formula, space group, system, method, remark, result
amorphous Ga31Se54S15, -, -, ML-r2SCAN with HSE06's shift, a learned potential made the glass; this method failed a lab check, predicted Tauc-plot optical bandgap 1.64 eV
tetragonal La2ZrIr3P4, P-4m2, -, ML-r2SCAN meta-GGA, -, K0 159 GPa
Zr8AlGaFe, C2/m, -, ML-r2SCAN meta-GGA, -, plasma frequency 2.32 eV
trigonal NiAl3Ge3(0001), P-3m1, -, ML-r2SCAN meta-GGA, -, workfunction 4.86 eV
monoclinic YMgAuO3, Cm, -, ML-r2SCAN meta-GGA, -, predicted E_gap 2.50 eV
tetragonal SrLaGe4, I-4m2, "neutral germanium monovacancy, at the Ge-rich extreme", ML-r2SCAN meta-GGA, -, ΔEf 0.26 eV
triclinic B18H20N8O2Ti, P-1, -, ML-r2SCAN+rVV10, -, me* 15.2 m₀
monoclinic Li3CuGa2Al2Ti8N16, Pm, -, ML-HSE06 hybrid DFT, -, predicted E_gap 1.39 eV
hexagonal CsCdSF, P6_3mc, -, ML-G0W0 with spin-orbit coupling, -, predicted E_gap 3.79 eV
monoclinic TmCuO2, P2/c, -, ML-r2SCAN+rVV10, -, heat of formation -2.67 eV/atom
Ag2SnSe3, Cmc21, -, ML-r2SCAN+rVV10, without LO-TO splitting, top zone-centre optical mode 244 cm-1
amorphous Fe86W3B11 (at.%), -, -, ML-r2SCAN meta-GGA, a learned potential made the glass; the modulus is about 15% above a fully relaxed glass's, modulus of elasticity 158 GPa
hexagonal FrTiNb2O5, P6_1, -, "ML-r2SCAN+U, with HSE06's ε∞", -, static dielectric constant ε0 14.5
hexagonal Sc3GaC2(10-11), P6_3/mmc, -, ML-r2SCAN meta-GGA, -, surface energy σ 1.42 J m⁻²
Ti22MnH3N6, P-3m1, (10-10) surface, an ML model of the study of adsorption in HSE06 (starting from r2SCAN's structures), -, CO adsorption energy (HSE06) -3.25 eV
tetragonal B2ZnO4, P4/ncc, "interstitial oxygen (O_{i}) diffusion, ion charge: -2, path: the easiest", ML-r2SCAN on a learned potential's paths, -, migration energy barrier 0.47 eV